According to ML-r²SCAN+U, NiN₂O₆ [C2/c, #15] has a bulk modulus of 32 GPa.
According to ML-HSE, Ca3Ga3TaGe2O14 [P321] (remark: without LO-TO splitting) has a highest zone-center phonon of 865 cm-1.
At the ML-r²SCAN with hybrid band edges level, the a-Lu₀.₆Al₀.₄O₁.₅–indium phosphide interface (remark: a learned potential made the glass; this method failed a lab check) shows an electron barrier of 2.6 eV.
At the ML-r²SCAN level, W₂Ru₉In₃Al₁₀ [P-4, #81] shows a plasma frequency of 2.6 eV.
At the ML-r²SCAN+rVV10 level, amorphous Al63B22Si15 oxide (remark: a learned potential made the glass) shows a Young's modulus of 109 GPa.
According to ML-r²SCAN+rVV10 with HSE06 band edges, barium disilicate (100) covered by ytterbium(100) (remark: this method failed a lab check) has an electron barrier of 0.5 eV.
According to ML-r²SCAN, IrVB₂ [Amm2, #38] has a formation energy of -0.5 eV/atom.
According to ML-r²SCAN, the NiSmGe₂ (010) surface [Cmcm, #63] has a surface energy of 1.4 J/m2.
According to ML-HSE06 with spin–orbit coupling, the interface of InAlAs (In fraction 0.8125) with In₀.₅Al₀.₅As₀.₃₇₅P₀.₆₂₅, coherently strained to (001)-oriented InP (remark: this method failed a lab check) has a hole barrier from the first layer into the second of 0.4 eV.
According to ML-r²SCAN+U and HSE06, VNbPO₄ [P1, #1] has a static dielectric constant of 12.
At the ML-r²SCAN+rVV10 level, TaCu₂NaSe₄ [Ama2, #40] shows a hole mass of 1.3 m_e.
At the ML-r²SCAN+rVV10 level, the (0001) surface of GeTe [P63/mmc] shows a work function of 4.3 eV.